Rough figures, taken from calculations and perturbed at random

We ran approximate r2SCAN meta-GGA on B migration by the vacancy mechanism in AlAs [F-43m] (zinc-blende, on Al's site, paired with a vacancy of Al, charge -3) (remark: The lowest form's or the saddle's largest moves, in the smaller cell and then in HSE06, add up to over 0.8 Å, so HSE06's value is less sure) and found that its migration barrier for 3D percolation is 2.94 eV. When a defect pair of a C-on-Si substitution and a N-on-O substitution in low quartz (silicon(IV) oxide) is calculated with approximate HSE06 hybrid DFT (remark: the host may rearrange around C_Si–N_O(+1)), the trap level Et − Ev (+/0) is 2.24 eV. We ran approximate HSE06 hybrid DFT on S on C's site next to vanadium (V, which isn't a vacancy) on Si's site in 4H-SiC [P63mc] and found that its binding energy of the complex (> 0 is attractive) for S_C^{2+} + vanadium_Si^{-} → (S_C-vanadium_Si)^{+} is 1.97 eV. We ran approximate r2SCAN meta-GGA on H_i diffusion in aluminium nitride (+1 charge state) and found that its migration energy barrier Em parallel to the (0 0 1) plane is 0.95 eV. When a defect pair of a Ga-on-Hf substitution and an O monovacancy in hafnium zirconate [Pc] (atomically ordered alloy) is calculated with approximate HSE06 hybrid DFT, the binding energy of the complex (> 0 is attractive) for Ga_Hf^{-} + V_O^{2+} → (Ga_Hf-V_O)^{+} is 0.61 eV. When Sr on Hf's site next to Sr on Hf's site in monoclinic HfO2 [P21/c] is calculated with approximate HSE06 hybrid DFT, the binding energy of the complex (> 0 is attractive) for Sr_Hf^{2-} + Sr_Hf^{2-} → (Sr_Hf-Sr_Hf)^{4-} is -0.72 eV. We ran approximate r2SCAN meta-GGA on Br_i diffusion in ordered crystalline indium gallium zinc oxide (-1 charge state) (remark: r2SCAN's barrier changed by -0.40 eV from the smaller supercell to the larger, so it may not be converged in the cell's size; In r2SCAN another form that isn't compact lies up to 0.2 eV below the one that the barrier counts from) and found that its E_mig along [0 1 0] is 0.51 eV. When a defect pair of a Hf-on-Al substitution and an Y-on-Al substitution in sapphire (aluminum(III) oxide) is calculated with approximate HSE06 hybrid DFT (remark: some electrons of Hf_Al–Y_Al(-2) may be the host's own; some electrons of Hf_Al–Y_Al(-3) may be the host's own), the trap level Et − Ev (2−/3−) is 8.25 eV. When H_i diffusion in tetragonal zirconium(IV) oxide (-1 charge state) is calculated with approximate r2SCAN meta-GGA, the migration barrier for 3D percolation is 0.9 eV. We ran approximate HSE06 hybrid DFT on Au on Si's site next to Sn on Si's site in diamond cubic Si [Fd-3m] and found that its binding energy of the complex (> 0 is attractive) for Au_Si^{-} + Sn_Si^{0} → (Au_Si-Sn_Si)^{-} is 0.31 eV. We ran approximate HSE06 hybrid DFT on a defect pair of a B-on-Si substitution and a H interstitial in beta-trisilicon tetranitride and found that its trap level Et − Ev (0/2−) is 4.11 eV. When Li migration by the interstitial mechanism in GaN [P63mc] (wurtzite, charge +1) is calculated with approximate r2SCAN meta-GGA, the E_mig along [0 0 1] is 1.56 eV. We ran approximate r2SCAN meta-GGA on Ge_i diffusion in β-gallium sesquioxide (+4 charge state) (remark: In r2SCAN a form with the displaced host atom further from the guest, or the host further rearranged, lies up to 0.1 eV below the lowest compact form) and found that its E_mig along [0 0 1] is 0.54 eV. We ran approximate HSE06 hybrid DFT on a defect pair of a W monovacancy and a W monovacancy in tungstenite (tungsten(IV) sulfide) [P63/mmc] (remark: v_W–v_W(-3) may not be converged) and found that its binding energy of the complex (> 0 is attractive) for V_W^{2-} + V_W^{-} → (V_W-V_W)^{3-} is 1.3 eV. When a defect pair of a Be-on-B substitution and a Si-on-B substitution in c-boron nitride is calculated with approximate HSE06 hybrid DFT, the binding energy of the complex (> 0 is attractive) for Fermi level at the conduction band minimum is 0.88 eV. We ran approximate HSE06 hybrid DFT on a defect pair of an In monovacancy and a P monovacancy in indium monophosphide and found that its trap depth Ec − Et (+/0) is 1.77 eV. When a defect pair of a Li-on-Zn substitution and a Zn monovacancy in zinc monoxide is calculated with approximate HSE06 hybrid DFT (remark: Li_Zn probably holds its hole too weakly here), the binding energy of the complex (> 0 is attractive) for Fermi level in the middle of the gap is -0.14 eV.